Approximate values from a learned model for real and hypothetical materials.

ML-r2SCAN with hybrid band edges predicts that the a-Y₀.₇Ta₀.₃O₁.₅₄N₀.₁₇/ML MoS₂ interface (remark: a learned potential made the glass; this method failed a lab check) has a conduction-band offset (Y₀.₇Ta₀.₃O₁.₅₄N₀.₁₇ minus MoS₂) of 2.84 eV.

ML-r2SCAN gives the Y-Ru-In compound Y₆RuIn₂ (space group Pmm2) a plasma energy ħω_p of 1.89 eV.